Li$_3$Mg$_2$NpSe$_6$ [C2/m] / ML-r²SCAN / estimated bandgap: 0.60 eV
Ca$_8$Po$_6$Te$_5$Zn [P6$_3$22] / ML-r²SCAN / estimated bandgap: 1.04 eV
GeInY$_4$ [P2$_1$/m] / ML-r²SCAN / estimated bandgap: 0.00 eV
NaPd$_3$SnZn$_4$ [P$\bar{6}$2c] / ML-r²SCAN / estimated bandgap: 0.00 eV
C$_2$HfN$_5$Sc [P1] / ML-r2SCAN+rVV10 / estimated bandgap: 2.18 eV
GeHf$_2$N$_4$ [Pbam] / ML-r²SCAN / estimated bandgap: 0.33 eV
Be$_2$Ca$_3$Zn$_2$ [C2/m] / ML-r²SCAN / estimated bandgap: 0.00 eV
MnNb$_2$S$_4$ [P$\bar{3}$m1] / ML-r2SCAN+rVV10 / estimated bandgap: 0.00 eV
La$_2$PdPtZn [P2$_1$/m] / ML-r²SCAN / estimated bandgap: 0.00 eV
SrCeTi2O6 [I-42m] / ML-r2SCAN+U / estimated bandgap: 0.00 eV
Hf3TaAsN [P-3m1] / ML-r²SCAN / estimated bandgap: 0.00 eV
Ta3Ag2Ge2B18Au6 [Pmc21] / ML-r²SCAN / estimated bandgap: 0.00 eV
H$_3$IrTh [P2$_1$/m] / ML-r²SCAN / estimated bandgap: 0.00 eV
Al$_2$BaO$_6$Te [R3] / ML-r²SCAN / estimated bandgap: 3.71 eV
Mo$_4$Sn$_2$Ta$_7$V$_2$ [R3m] / ML-r2SCAN+rVV10 / estimated bandgap: 0.00 eV
Hf$_2$IrNi [Pmn2$_1$] / ML-r²SCAN / estimated bandgap: 0.00 eV